Estimated by a model fitted to DFT

K (110) bonded to CaTiO₃ (001); ML-estimated r2SCAN+rVV10 (remark: this method failed a lab check: a work of adhesion's change between two substrates); work of separation 0.65 J/m²